Output of a DFT surrogate (not simulated directly)

Fm-3m LiCl(100) on F-43m InAs(110), fit 3; ML-r2SCAN+rVV10 with HSE06 band edges; valence-band edge of the film above that of the substrate -2.98 eV
Ge₂₄H₂₂Br₃N₅ (space group P1̄); ML-r2SCAN+rVV10; electron effective mass m* 0.95 m_0
W₂TlSbO₈ (space group C2/c); ML-hybrid DFT (HSE06); estimated E_g 3.71 eV
TiAl₂/c-BN(110); ML-DFT (r2SCAN); interface energy per unit area 3.06 J/m²
a-Ti₀.₈Zn₀.₂O₁.₈ on GaN; ML-r2SCAN with hybrid band edges (remark: a learned potential made the glass; this method failed a lab check); conduction band offset (insulator relative to the semiconductor) 0.77 eV
AgAu₂Mg₃La₃ (space group P6̄2m); ML-DFT (r2SCAN); incompressibility 59 GPa
(11̄0) Fe₁₀O₁₁ surface (space group P1̄), from the bulk band edges; ML-hybrid DFT (HSE06); IP 4.73 eV
ZnS0.375Se0.3125Te0.3125/AlAs0.5625P0.4375 on Ge(001); ML-HSE06 with spin–orbit coupling (remark: this method failed a lab check); conduction-band edge of the second layer above that of the first layer -0.18 eV